Estimates for ideal, clean interfaces

tetragonal Ta₃B₂(111)/tetragonal Sn(110) interface | estimated r2SCAN+rVV10 | work of separation 2.7 J/m2
AlB2-type YSi₂(11-20)/orthorhombic RuSb₂(101) interface | estimated r2SCAN+rVV10 (remark: this method failed a lab check: work of separation) | work of separation 1.8 J/m2
cubic ZrMo₂(111)/B2 ErMg(111) interface | estimated r2SCAN+rVV10 | work of separation 4.1 J/m2
Co(0001)–C(0001) (graphite type) interface | estimated r2SCAN+rVV10 (remark: this method failed its lab check) | work of separation 0.3 J/m2
hexagonal Hf₂S(10-12)/cubic RuAl(100) interface | estimated r2SCAN+rVV10 | work of separation 5.2 J/m2
cubic Cu₃VS₄(110)/tetragonal CuInS₂(110) interface | estimated r2SCAN+rVV10 | work of separation 0.8 J/m2
cubic Mo₃Ga(100)/body-centered tetragonal In(001) interface | estimated r2SCAN+rVV10 | work of separation 2.8 J/m2
rock-salt InTe(111)/α-Ga(001) interface | estimated r2SCAN+rVV10 | work of separation 1.1 J/m2
orthorhombic AlGaN₂(100) [wurtzite (11-20)]/tetragonal Ba₂ZrO₄(110) interface | estimated r2SCAN+rVV10 | work of separation 2 J/m2
hexagonal Zr₅Al₃C(10-10)/orthorhombic AlInN₂(010) [wurtzite (10-10)] interface | estimated r2SCAN+rVV10 (remark: this method failed a lab check: work of separation) | work of separation 2.5 J/m2
tetragonal MgF₂(110)/rhombohedral RbLuO₂(0001) interface | estimated r2SCAN+rVV10 | work of separation 0.3 J/m2
cubic SrF₂(111)/rhombohedral Ba₂PCl(0001) interface | estimated r2SCAN+rVV10 | work of separation 0.2 J/m2
Hf(0001)–TiSi-terminated Mn5Si3-type Ti₅Si₃(0001) interface | estimated r2SCAN+rVV10 (remark: this method has passed no lab check, and failed one on pairs that react) | work of separation 3.7 J/m2
cubic YIr₂(100)/C15 MgCu₂(100) interface | estimated r2SCAN+rVV10 | work of separation 3 J/m2
P42/mnm MoO2(001) on Fm-3m Pb(100) | estimated r2SCAN+rVV10 | work of separation 1 J/m2
hexagonal Ho(10-10)/α-Pt₂Si(100) interface | estimated r2SCAN+rVV10 | work of separation 4 J/m2